# Values estimated by a neural network for materials that may not exist (not first-principles results)

crystal & symmetry & functional & remark & result \\
\hline
La$_2$YPdPt$_2$Sn$_3$ & Amm2 & ML-r2SCAN & - & plasma frequency ω$_p$ 2.7 eV \\
monolayer ZrSe3 on Sb(0001) & - & ML-r2SCAN+rVV10 & - & rigid work of separation 0.4 J/m2 \\
(0 0 1) Sr$_4$BiNb$_2$TaO$_{12}$ surface & P1 & ML-r2SCAN & - & surface energy σ 0.8 J/m2 \\
strontium tin oxide SrSnO$_2$ & P3$_1$21 & ML-HSEsol & - & static dielectric constant κ 12 \\
orthorhombic BeSiN$_2$(010)/hexagonal MoTe$_2$(0001) interface & - & ML-r2SCAN+rVV10 & this method failed a lab check & work of separation W$_{sep}$ 0.4 J/m2 \\
rubidium manganese thallium fluoride RbMnTlF$_6$ & P4$_2$/mbc & ML-r2SCAN+U and HSE06 & - & static dielectric constant κ 8 \\
CuSe$_2$/β-Ga$_2$O$_3$(100) stack & - & ML-r2SCAN & - & interfacial energy γ 1.2 J/m2 \\
strontium antimonide Sr$_3$Sb$_4$ & Fdd2 & ML-r2SCAN+rVV10 & - & effective mass of a hole (m*$_h$) 1.1 m0 \\
Cs-Bi-W-Sn compound CsBiWSn$_4$ & I-4 & ML-r2SCAN+rVV10 & - & modulus of rigidity 14 GPa \\
cubic NaCl(100) deposited on trigonal GeO$_2$(10-11) & - & ML-r2SCAN+rVV10 with HSE06 band edges & - & valence band offset of NaCl with respect to GeO$_2$ 1.1 eV \\
monolayer ZrSe2 on TaSe2 & - & ML-r2SCAN+rVV10 & - & rigid work of separation 0.3 J/m2 \\
Pd2Pa4Nb3S3 & C2/c & ML-r2SCAN & - & predicted energy gap 0.0 eV \\